| Compound | Space group | Case | Method | Remark | Formation energy (charge -1, Fermi level at VBM) [eV] |
|---|---|---|---|---|---|
| hexagonal beryllium telluride | P63mc | point defect F_Te, at the chemical potential limit most favorable to the defect | ML-r²SCAN with HSE06 band edges | further charges may be stable | 5.1 |